Machine-learning estimates (not simulated directly):

ML-r²SCAN predicts that Ca3Si3Sn2PdRh6 (Cm) has an E<sub>form</sub> of -0.83 eV/atom.